We used a machine-learned model to estimate what the named method would give for every value below; these are not calculations or measurements. Some random noise has been added.

Evaluating the interfacial segregation energy (energy at the preferred interface site, taking the semiconductor interior as zero) for S at a site normally held by Si at an interface site in the Yb/Si(110) stack (remark: an idealized interface) with ML-predicted DFT (r2SCAN) gives -3.0 eV.
The ML-predicted hybrid DFT (HSE06) value of the pairing energy for neutral defects (positive means attraction) for the Mo-Te pair (Moᵢ–Te_O) in α-quartz GeO₂ is about -0.93 eV.
Here the interface segregation energy for a single O interstitial at the buried interface of Al₀.₇Ca₀.₃O₁.₃₅-covered SiGe₃(001) (remark: an idealized interface; a learned potential made the glass) is given by ML-predicted DFT (r2SCAN) as -0.3 eV.
In this work, the interface segregation energy (referenced to the dopant inside the semiconductor, negative if the best interface site attracts it) for a single Sb atom replacing Si at the plane of contact between HfGe and Si(100) (remark: an idealized interface) at the ML-predicted DFT (r2SCAN) level is -1.1 eV.
The ML-predicted DFT (r2SCAN) relaxed separation energy per unit area for TiN(001) in contact with tetragonal zirconia-type HfO₂(101) across an interface containing 0.20 ML of F (remark: not checked against measurements) is 1.3 J m⁻².
[ML-predicted hybrid DFT (HSE06)] The pairing energy for neutral defects (energy cost of separating the pair) for the Cu$_{\mathrm{i}}$-S$_{\mathrm{i}}$ associate in zinc blende gallium phosphide is 1.4 eV.
When the complex formed by phosphorus substituting for germanium and a vanadium interstitial defect in rutile germanium dioxide is treated with ML-predicted hybrid DFT (HSE06), the E_b for neutral defects (positive = bound) is 1.81 eV.
For the pair binding energy (neutral defects, positive means attraction) of Hf on Ce's site next to Se on O's site in ceria (CeO2) (Fm-3m), ML-predicted hybrid DFT (HSE06) yields 0.2 eV.
If you need the binding energy of the complex (isolated defects minus complex) for neutral pair from neutral constituents for Ta replacing Sn neighboring a Mo interstitial in cassiterite (SnO2), ML-predicted hybrid DFT (HSE06) gives 0.0 eV.
If ML-predicted hybrid DFT (HSE06) is used for Sb on C's site next to interstitial Cu in 4H-SiC (P63mc), the resulting binding energy (positive if they attract) (between neutral defects) is 0.1 eV.
ML-predicted r²SCAN+rVV10 predicts the relaxed interfacial work of separation for Ir(111)/TiN(110) with 10.3 Cl atoms per square nanometre between film and substrate (remark: this method has passed no lab check, and failed one on pairs that react) to be about 1.03 J m⁻².
The ML-predicted hybrid DFT (HSE06) data give the total binding energy (fully separated minus clustered, neutral charge states throughout) for a dopant-vacancy complex of composition As3TeV in diamond cubic Si (Fd-3m) as 8.6 eV.
The stepwise interstitial binding energy that ML-predicted hybrid DFT (HSE06) assigns to vanadium at an interstitial site held at a vacancy with four C on neighbouring lattice sites in diamond cubic Si (Fd-3m) (remark: all defects neutral) is about 2.9 eV.
This section concerns a complex of a Zr interstitial and a Li interstitial ($\mathrm{Zr_{i}}$–$\mathrm{Li_{i}}$) in zinc-blende ZnTe, whose binding energy (neutral pair from neutral constituents, energy released on pairing) in ML-predicted hybrid DFT (HSE06) is 0.8 eV.
For the binding energy (neutral pair from neutral constituents, energy released on pairing) of Re on Ge's site next to interstitial Cu in zinc-blende SiGe (F-43m, an ordered alloy), ML-predicted hybrid DFT (HSE06) yields 1.31 eV.
Note that the ML-predicted DFT (r2SCAN) segregation energy for a substitutional Al atom sitting between the Ta₂B film and the Si(111) surface (remark: an idealized interface) is about -1.5 eV.
The interface segregation energy (lowest-energy interface site minus semiconductor bulk site) that ML-predicted DFT (r2SCAN) assigns to an extra B atom between lattice sites at the interface between PtSn₄ (relaxed from COD 1522862) and Si(110) (remark: an idealized interface) is -3.61 eV.
